Compound	Symmetry	Case	Theory	Remark	Result
glassy SiO2–TiO2–Al2O3 (86 mol% SiO2, 10.4 mol% TiO2, 3.6 mol% Al2O3)	-	-	ML-DFT (r2SCAN)	a learned potential made the glass	predicted Eg including tail states 3.60 eV
Sc2Ir5SiB2	P4/mbm	-	ML-DFT (r2SCAN)	-	predicted electronic band gap 0.00 eV
Fm-3m PbTe(100) on F-43m BN(110)	-	-	ML-r2SCAN+rVV10	this method failed a lab check	work of separation W_sep 0.35 J/m2
rubidium neodymium tetraphosphate	C2/c	-	ML-DFT (r2SCAN)	-	effective mass of a hole (m*h) 15.6 m_0
K0.5Ag0.5SbO3/SrHfO3 on Ba0.5Pb0.5Zr0.5Sn0.5O3(001)	-	-	an ML model of a dielectric-dependent hybrid with spin–orbit coupling	this method failed a lab check	valence-band offset (K0.5Ag0.5SbO3 minus SrHfO3) 0.80 eV
Sr2ZnF6	P2_1/c	-	ML-r2SCAN+U	-	predicted electronic band gap 6.17 eV
ErPtGe2	Immm	-	ML-DFT (r2SCAN)	4f levels left out	predicted electronic band gap 0.00 eV
NaTaSi2O7	P3m1	-	ML-r2SCAN+U+rVV10	-	predicted electronic band gap 4.48 eV
Ba12Hf6Zr5TiO36	P-3m1	(10-13) surface, from the bulk band edges	ML-hybrid DFT (HSE06)	-	IP 5.81 eV
titania	P2_1/c	O_i	ML-r2SCAN with HSE06 band edges	further charges may be stable	charge-state transition level (+/0) referenced to the VBM 1.16 eV
KSc(CO3)2	R-3c	interstitial K diffusion, ion charge: 2, path: the easiest	ML-r2SCAN on a learned potential's paths	-	migration barrier 0.36 eV
melt-quenched amorphous Co31Ga22W22B25 (at.%)	-	-	ML-DFT (r2SCAN)	a learned potential made the glass; the modulus is about 15% above a fully relaxed glass's	Young's modulus 177 GPa
Mg6PdAu2	P-3m1	(0001) surface	ML-DFT (r2SCAN)	-	vacuum work function 3.52 eV
Na3CaTi4Si8O24	P2	(110) surface	ML-DFT (r2SCAN)	-	surface energy 1.05 J/m2
TiSe2/PtTe2 monolayer	-	-	ML-r2SCAN+rVV10	-	work of separation without relaxation 0.30 J/m2
Mg24Zn7HgTe32	P42/m	-	ML-r2SCAN+rVV10	-	direction-averaged coefficient of linear thermal expansion (CLTE) at 300 K 5.2 ppm/K